Task: estimate the ML-r2SCAN+rVV10 result for BaB₂AsSeS (space group No. 45) (remark: without LO-TO splitting).
Answer: highest phonon wavenumber at q = 0 (without LO–TO splitting) 874 cm⁻¹

Task: estimate the ML-r2SCAN+rVV10 with HSE06 band edges result for tetragonal Cs₂HgO₂(110) covered by tetragonal AlInP₂(100) [zincblende (110)].
Answer: valence band discontinuity ΔEv (positive if higher in AlInP₂) 1.57 eV

Task: estimate the ML-DD-RSH-CAM result for the point defect Mg_In in indium(III) arsenide (space group No. 186) (remark: further charges may be stable).
Answer: acceptor level (0/−1) above Ev 0.01 eV

Task: estimate the ML-r2SCAN+U result for the (010) surface of MgGaFeO4 (space group P2/c).
Answer: VBM depth below vacuum 5.94 eV

Task: estimate the ML-r²SCAN result for CuIr₅Ga₂ (space group No. 71).
Answer: ħω_p 4.64 eV

Task: estimate the ML model of a dielectric-dependent hybrid with spin–orbit coupling result for the junction between K₀.₅Na₀.₅TaO₃ and Ba₀.₅Sr₀.₅Sn₀.₇₅Ge₀.₂₅O₃ on PbSnO₃(001) (remark: this method failed a lab check).
Answer: conduction band discontinuity ΔEc (positive if higher in Ba₀.₅Sr₀.₅Sn₀.₇₅Ge₀.₂₅O₃) -0.88 eV

Task: estimate the ML-r²SCAN result for CuSi on amorphous SiO2 (remark: a learned potential made the glass; this method failed a lab check).
Answer: effective work function of the metal on the dielectric 4.26 eV

Task: estimate the ML-RPBE result for the (101̄7) face of BiSnSe₂ (space group No. 166).
Answer: surface energy 0.03 J/m^2